Estimates, from a fitted model

# ML-estimated bulk modulus [GPa]
Ru7Si3 = 260
ZnB2FeS5 = 56
Pr2Mn2O7 = 180
Be3Al1.92Cr0.08Si6O18 = 170
Ta2CuO6 = 200
Er3Al2P5O20 = 120
Na(RuSb3)4 (space group Im-3, #204) = 100
CaS0.8Se0.2 = 60
AlSnO3 = 100
Ge6K4FO2 = 34
SrZnAsF = 62
Y0.992Nd0.008As0.994P0.006O4 = 140
KH5C3SCl4F3 = 9
TaFe0.85V1.15 = 210
BaNbS3 = 57
Rb3Mg2Cl7 (space group I4/mmm) = 27
YbMn2Bi2 = 39
Bi0.8I3Rh0.2 = 12
CsEuFe4P4 = 58
Ca6Dy3As2N5 = 80
IrC = 310
LaNi2P0.65Ge1.35 = 120
Mn2NiP2O8 = 100
Na2CaCe2V4O16 = 72